Surrogate-model predictions

Formula & Symmetry & System & Theory & Result \\
\hline
SiC & P63mc & vacancy-mediated Sn_Si (V_Si partner), q = -1, 4H & surrogate r2SCAN & migration barrier 3.75 eV \\
ZrO2 & - & Si on the O site paired with a O vacancy with charge 0, monoclinic & ML-estimated r2SCAN & energy barrier for diffusion (excluding formation) 2.6 eV \\
diamond & - & vacancy-mediated H_C (V_C partner) [+1] & surrogate r2SCAN & diffusion barrier 3.4 eV \\
zinc-blende ZnS & - & diffusing Pd interstitials [+1] & estimated r2SCAN & migration enthalpy 0.36 eV \\